1. glassy zirconium tantalum magnesium silicon oxide (Zr0.51Ta0.23Mg0.13Si0.13O1.985): ML-r²SCAN (remark: a learned potential made the glass) low-frequency dielectric constant 17.9